{"compound": "Al3O4Cl", "space_group": "Cmcm", "system": "(110) surface", "method": "ML-r2SCAN+rVV10", "ionization potential (IP) [eV]": 7.71}
{"compound": "tetragonal Na3CuO2", "space_group": "I4_1/a", "method": "ML-r²SCAN", "ε(0)": 7.3}
{"compound": "monoclinic Hf2TiPd2O8", "space_group": "C2/m", "method": "ML-r2SCAN+U", "effective mass of electrons [m_0]": 1.15}
{"compound": "tetragonal CsLuSi4Te10", "space_group": "I-4", "system": "lutetium vacancy defect", "method": "ML-HSE06", "remark": "further charges may be stable", "(0/-1) acceptor level above the valence band [eV]": 0.71}
{"compound": "triclinic B7AsO12", "space_group": "P-1", "system": "(001) surface, from the bulk band edges", "method": "ML-r²SCAN", "ionization potential (IP) [eV]": 7.49}
{"compound": "O-terminated diamond(100)–La2Ni3 interface", "method": "ML-r²SCAN", "areal energy density of the interface [J/m2]": -5.25}
{"compound": "amorphous C84W11Si5 at 2.152 g/cm³", "method": "ML-r2SCAN+rVV10", "remark": "a learned potential made the glass", "Young's modulus [GPa]": 225}
{"compound": "largely disordered LaNi on amorphous Al2O3", "method": "ML-r²SCAN", "remark": "a learned potential made the glass", "unrelaxed W_sep [J/m2]": 3.37}